Estimated by a model fitted to DFT

{"formula": "face-centered cubic Pb (100)/orthorhombic TiGe2 (010)", "xc": "ML-estimated r²SCAN+rVV10", "work of separation [J/m²]": 1.17}
{"formula": "cubic RuAl (100)/cubic La (100)", "xc": "ML-estimated r²SCAN+rVV10", "work of separation [J/m²]": 4.43}
{"formula": "trigonal GeO2 (01-11)/C54 RuAl2 (111)", "xc": "ML-estimated r²SCAN+rVV10", "work of separation [J/m²]": 2.89}
{"formula": "Fm-3m Al(110) on Fm-3m ZrN(100)", "xc": "ML-estimated r²SCAN+rVV10", "work of separation [J/m²]": 1.59}